Estimated by a model fitted to DFT

Compound  Theory  Remark  Result
film of orthorhombic AuSn<sub>4</sub>(001) on tetragonal Co<sub>2</sub>B(101)  surrogate r²SCAN+rVV10  -  work of separation (WoS) 2.7 J/m²
film of orthorhombic Nb<sub>2</sub>C(100) on trigonal Pr<sub>2</sub>O<sub>2</sub>Se(01-11)  surrogate r²SCAN+rVV10  this method failed a lab check: work of separation  work of separation (WoS) 1.92 J/m²
film of hexagonal Ru(10-10) on C15 LuIr<sub>2</sub>(111)  surrogate r²SCAN+rVV10  -  work of separation (WoS) 4.67 J/m²
film of hexagonal Ta<sub>2</sub>GaC(0001) on cubic Xe(111)  surrogate r²SCAN+rVV10  this method failed a lab check: work of separation  work of separation (WoS) 0.25 J/m²
C2 Ni5Ge3(100) on Pnnm CaBr2(100)  surrogate r²SCAN+rVV10  this method failed a lab check: work of separation  work of separation (WoS) 0.77 J/m²
Ag(001) on LaGaO3(120) (orthorhombic perovskite structure)  surrogate r²SCAN+rVV10  this method failed a lab check: a work of adhesion's change between two substrates  interfacial cleavage energy 0.81 J/m²
Im-3m W(110) on Fd-3m ZrW2(111)  surrogate r²SCAN+rVV10  -  work of separation (WoS) 6.36 J/m²
P63/mmc V2AlC(0001) on R-3c CaCO3(10-11)  surrogate r²SCAN+rVV10  this method failed a lab check: work of separation  work of separation (WoS) 0.93 J/m²